These calculated values have been blurred a little, so none is exact

approximate HSE06 gives B at a site normally held by Si paired with substitutional Ga on the Si site at nearest-neighbour distance in 4H-SiC (P63mc) a binding energy with pair and constituents neutral of 0.69 eV.

approximate HSE06 predicts that Y on Hf's site next to interstitial H in Hf0.5Zr0.5O2 in hafnia's polar orthorhombic form, with Hf and Zr in alternate (001) planes has a binding energy (positive if they attract) (between neutral defects) of 4.75 eV.